Output of a DFT surrogate for real and hypothetical materials

InIrO4 (space group I41md) | ML-HSE06 | estimated min. direct gap (incl. SOC): 1.22 eV